ML-r²SCAN gives monoclinic yttrium silver phosphide (Y<sub>2</sub>Ag<sub>2</sub>P<sub>3</sub>) (C2/m) a plasma frequency of 0.9 eV. ML-r²SCAN predicts that cubic Mg-Ir-Zn compound MgIrZn<sub>2</sub> (Fm-3m) has a plasma frequency of 7.0 eV. ML-r²SCAN gives CrV2O7 (C2/c) a plasma frequency of 0.8 eV. ML-r²SCAN gives trigonal Sc-Mn-Mo-Pt compound Sc<sub>2</sub>Mn<sub>5</sub>Mo<sub>3</sub>Pt<sub>10</sub> (P-31m) a plasma frequency of 2.6 eV. ML-r2SCAN+rVV10, from the Fermi surface predicts that orthorhombic Ce-Sm-Zn-Ga compound CeSm<sub>7</sub>Zn<sub>2</sub>Ga<sub>14</sub> (Cmcm) has a mean plasma frequency of 2.2 eV. ML-r²SCAN predicts that Cr16SbAs12 (C2/m) has a plasma frequency of 1.6 eV. ML-r2SCAN+rVV10 predicts that orthorhombic arsenic has a plasma frequency of 1.3 eV. ML-r²SCAN predicts that tetragonal Ba-Pd-Sn-Al compound BaPdSn<sub>2</sub>Al (I4mm) has a plasma frequency of 4.5 eV. ML-r²SCAN gives triclinic Al<sub>24</sub>B<sub>50</sub>CGaLa<sub>2</sub> (P1) a plasma frequency of 2.8 eV. ML-r²SCAN predicts that tetragonal scandium titanium aluminum nitride (Sc<sub>3</sub>TiAlN<sub>5</sub>) (I4/mmm) has a plasma energy in r2SCAN of 3.7 eV. ML-r²SCAN predicts that La2Ir2GaSn3 (Cm) has a plasma frequency of 3.4 eV. ML-r²SCAN gives SrPdVS3 (P21/m) a plasma frequency of 1.4 eV. ML-r²SCAN gives hexagonal Fe<sub>2</sub>Mn<sub>5</sub>NRu<sub>6</sub>Sn<sub>2</sub> (P-6m2) a plasma frequency of 2.5 eV. ML-r²SCAN predicts that triclinic B<sub>4</sub>Ba<sub>3</sub>Ge<sub>6</sub>Pt<sub>2</sub> (P1) has a plasma frequency of 2.5 eV. ML-r²SCAN gives MnPd7Au4 (P-1) a plasma frequency of 4.3 eV. ML-r²SCAN predicts that triclinic Sc-Cu-Ag compound Sc<sub>11</sub>Cu<sub>6</sub>Ag<sub>6</sub> (P-1) has a plasma frequency of 2.6 eV. ML-r²SCAN gives tetragonal Mg-Pt-Zn compound Mg<sub>4</sub>PtZn (I422) a plasma frequency of 5.8 eV. ML-r²SCAN predicts that tetragonal Zr-Pt-Cu compound Zr<sub>4</sub>PtCu (P4/mmm) has a plasma frequency of 3.7 eV. ML-r²SCAN predicts that hexagonal titanium vanadium nitride (TiV<sub>2</sub>N<sub>3</sub>) (P6<sub>3</sub>/mcm) has a plasma frequency of 2.1 eV. ML-r²SCAN gives tetragonal Pr<sub>4</sub>Se<sub>3</sub>Si (I4/mmm) a plasma frequency of 4.0 eV. ML-r²SCAN predicts that tetragonal Ca-Mg-Al compound Ca<sub>3</sub>Mg<sub>12</sub>Al (P4/mmm) has a plasma frequency of 4.9 eV. ML-r²SCAN predicts that La3ZnCo2 (P-3m1) has a plasma frequency of 3.2 eV. ML-r²SCAN predicts that cubic V-Mn-Ga compound VMnGa<sub>8</sub> (Pm-3m) has a plasma frequency of 2.7 eV. ML-r²SCAN gives trigonal calcium protactinium fluoride (CaPa<sub>2</sub>F<sub>11</sub>) (P3m1) a plasma frequency of 0.3 eV. ML-r2SCAN+rVV10 predicts that BeAg2SnTe4 (I222, No. 23) has a plasma frequency of 0.4 eV. ML-r²SCAN gives orthorhombic Sc-Hf-Ga compound ScHfGa<sub>3</sub> (Cmcm) a plasma frequency of 3.7 eV. ML-r²SCAN predicts that tetragonal copper fluoride (Cu<sub>3</sub>F<sub>4</sub>) (I4/mmm) has a plasma frequency of 1.6 eV. ML-r²SCAN gives tetragonal Ca<sub>2</sub>LaNSi<sub>2</sub> (I4/mmm) a plasma frequency of 2.4 eV. ML-r²SCAN gives tetragonal zirconium vanadium manganese arsenide (ZrVMnAs) (I4mm) a plasma frequency of 2.9 eV. ML-r²SCAN gives orthorhombic Zn-Ga compound Zn<sub>3</sub>Ga<sub>8</sub> (Immm) a plasma frequency of 8.4 eV. ML-r²SCAN gives monoclinic Ti-W-Co compound Ti<sub>3</sub>WCo<sub>4</sub> (Pm) a plasma frequency of 2.3 eV. ML-r²SCAN predicts that orthorhombic Sr-La-Zn compound SrLaZn<sub>2</sub> (Amm2) has a plasma frequency of 2.9 eV.